Surrogate-model predictions for known or invented materials (not simulated directly):

crystal & functional & remark & n-type Schottky barrier [eV] \\
\hline
MgEr/β-Ga$_2$O$_3$ (100) stack & ML-r2SCAN with HSE06 band edges & this method failed a lab check; 4f levels left out & 0.01 \\
HfZn$_2$/Cd$_2$SeTe (001) stack & ML-r2SCAN with HSE06 band edges & this method failed a lab check & -0.03 \\
Pd3P on SiGe(001) & ML-r2SCAN with HSE06 band edges & this method failed a lab check & 0.73 \\
Ni$_3$B/Si (001) stack, with segregated S & ML-r2SCAN with HSE06 band edges & this method failed a lab check & 0.45 \\
ScB$_2$/GaAs (110) stack & ML-r2SCAN with HSE06 band edges & this method failed a lab check & 0.52 \\
Nb$_3$Ge/GaAs (001) stack & ML-r2SCAN with HSE06 band edges & this method failed a lab check & 0.63 \\
NbTe$_2$/GaN (10-10) stack & ML-r2SCAN with HSE06 band edges & this method failed a lab check & 1.06 \\
PtSn$_2$/4H-SiC (0001) stack & ML-r2SCAN with HSE06 band edges & this method failed a lab check & 1.51 \\